Q: What does ML-r2SCAN with hybrid band edges give for a-La0.7Zr0.3O1.65/InGaAs2 (remark: a learned potential made the glass; this method failed a lab check)?
A: The electron tunneling barrier is 2.78 eV.

Task: estimate the ML-r2SCAN with hybrid band edges result for amorphous Pr2Si2O7 on 4H-SiC (remark: a learned potential made the glass; this method failed a lab check; 4f levels left out).
Answer: electron tunneling barrier 1.63 eV

Task: estimate the ML-r2SCAN with hybrid band edges result for a-Ta0.6Al0.4Se2.1/GaN (remark: a learned potential made the glass; this method failed a lab check).
Answer: electron tunneling barrier 1.02 eV

Task: estimate the ML-r2SCAN with hybrid band edges result for amorphous Hf0.6Nb0.4O2.2 on Si (remark: a learned potential made the glass; this method failed a lab check).
Answer: electron tunneling barrier 0.57 eV

Task: estimate the ML-r2SCAN with hybrid band edges result for amorphous Al2Cu2O5 on Si (remark: a learned potential made the glass; this method failed a lab check).
Answer: electron tunneling barrier 0.76 eV

Q: What does ML-r2SCAN with hybrid band edges give for a-Lu0.7Ho0.3O1.5/GaN (remark: a learned potential made the glass; this method failed a lab check; 4f levels left out)?
A: The electron tunneling barrier is 1.29 eV.

Task: estimate the ML-r2SCAN with hybrid band edges result for amorphous La1O0.33N0.78 on 3C-SiC (remark: a learned potential made the glass; this method failed a lab check).
Answer: electron tunneling barrier 0.71 eV

Q: What does ML-r2SCAN with hybrid band edges give for a-La0.7Al0.3O1.5/MoS2 monolayer (remark: a learned potential made the glass; this method failed a lab check)?
A: The electron tunneling barrier is 3.65 eV.